# Estimates from a network trained on simulations for real and hypothetical materials (not simulated directly)

RbCdPBr6 (P312)
functional: ML-hybrid DFT (HSE06)
estimated band gap: 3.67 eV

CaLa$_9$H$_2$O$_{14}$ (P1, triclinic)
functional: ML-hybrid DFT (HSE06)
estimated band gap: 3.42 eV